These calculated values have been blurred a little, so none is exact

Mg on Si's site next to Ti on Si's site in 4H-SiC (P63mc) was studied in approximate HSE06, where its pair binding energy for neutral defects (positive = bound) equals 0.26 eV.

Within approximate HSE06, the F_i–Nb_Hf complex in monoclinic HfO2 (remark: Nb_Hf–F_i can rearrange into a lower defect; F_i can rearrange into a lower defect) is found to have a pair binding energy for Nb_Hf^{-} + F_i^{-} -> (Nb_Hf-F_i)^{2-} (positive = bound) of 0.05 eV.